Machine-learning estimates, not calculations

Pm-3m LaZn(110) on R-3m Ge4As2Te7(0001) was studied in ML-estimated r²SCAN+rVV10 (remark: this method failed a lab check: work of separation), where its work of separation equals 1.5 J/m².
MgPd (100) [Pm-3m] grown on Hf2S (0001) [P63/mmc] was studied in ML-estimated r²SCAN+rVV10, where its work of separation equals 4.2 J/m².
Within ML-estimated r²SCAN+rVV10, F-43m ZnSe(111)B on P-3m1 Ge2As2Te5(0001) is found to have a work of separation of 0.4 J/m².
Within ML-estimated r²SCAN+rVV10, P63/mmc Pr(0001) on Im-3m Mo(110) is found to have a work of separation of 3.1 J/m².
Within ML-estimated r²SCAN+rVV10, the Pb (001)/CrB-type YSi (111) interface (remark: this method has passed no lab check, and failed one on pairs that react) is found to have a work of separation of 1.1 J/m².
Within ML-estimated r²SCAN+rVV10, ScRh3 (100) [Pm-3m] grown on VIr3 (111) [Pm-3m] is found to have a work of separation of 4.9 J/m².
Sm2O2S (0001) [P-3m1] grown on CuGaSe2 (101) [I-42d] was studied in ML-estimated r²SCAN+rVV10, where its work of separation equals 0.6 J/m².
Within ML-estimated r²SCAN+rVV10, Pmmn Ag3Sn(001) on P-3m1 Ho2O2Se(01-11) (remark: this method failed a lab check: work of separation) is found to have a work of separation of 0.8 J/m².
Within ML-estimated r²SCAN+rVV10, the Pt (001)/orthorhombic perovskite-type YAlO3 (001) interface (remark: this method failed a lab check: a work of adhesion's change between two substrates) is found to have a work of separation of 1.6 J/m².
Within ML-estimated r²SCAN+rVV10, P-3m1 Ag2F(01-11) on P42/ncm AuI(001) (remark: this method failed a lab check: work of separation) is found to have a work of separation of 0.4 J/m².
Within ML-estimated r²SCAN+rVV10, the Be (0001)/orthorhombic perovskite-type CaTiO3 (001) interface (remark: this method failed a lab check: a work of adhesion's change between two substrates) is found to have a work of separation of 1.1 J/m².
the CuAu (101)/caesium chloride-type RuSi (110) interface was studied in ML-estimated r²SCAN+rVV10 (remark: this method has passed no lab check, and failed one on pairs that react), where its work of separation equals 2.5 J/m².
Within ML-estimated r²SCAN+rVV10, LaMg3 (100) [Fm-3m] grown on LuS (100) [Fm-3m] is found to have a work of separation of 1.4 J/m².
P6/mmm YSi2(10-10) on P4/mmm TaRu(110) was studied in ML-estimated r²SCAN+rVV10, where its work of separation equals 3.5 J/m².
Within ML-estimated r²SCAN+rVV10, Ir (111) [Fm-3m] grown on IrO2 (100) [P42/mnm] is found to have a work of separation of 2.6 J/m².
Within ML-estimated r²SCAN+rVV10, ZrTe2 (0001) [P-3m1] grown on Ti5Se4 (110) [I4/m] is found to have a work of separation of 0.5 J/m².
Within ML-estimated r²SCAN+rVV10, SnSe (100) [Pnma] grown on AlNbO4 (20-1) [C2/m] is found to have a work of separation of 0.3 J/m².
Within ML-estimated r²SCAN+rVV10, BaTiO3 (110) [P4mm] grown on NaLuS2 (10-14) [R-3m] is found to have a work of separation of 0.8 J/m².
P63/mmc AuSn(10-10) on P63/mcm Zr5Al3C(10-10) was studied in ML-estimated r²SCAN+rVV10, where its work of separation equals 2.9 J/m².
Within ML-estimated r²SCAN+rVV10, CaTi2O4 (010) [Cmcm] grown on LaPd3 (111) [Pm-3m] is found to have a work of separation of 2.1 J/m².
HfB2 (0001) [P6/mmm] grown on ThTe (110) [Pm-3m] was studied in ML-estimated r²SCAN+rVV10, where its work of separation equals 3.3 J/m².
Within ML-estimated r²SCAN+rVV10, V2GaC (0001) [P63/mmc] grown on YPO4 (110) [I41/amd] (remark: this method failed a lab check: work of separation) is found to have a work of separation of 1.7 J/m².
I-4 ZnAl2Se4(001) on Fm-3m AgCl(100) was studied in ML-estimated r²SCAN+rVV10, where its work of separation equals 1 J/m².
YbPd (110) [Pm-3m] grown on PtCoO2 (0001) [R-3m] was studied in ML-estimated r²SCAN+rVV10, where its work of separation equals 4.2 J/m².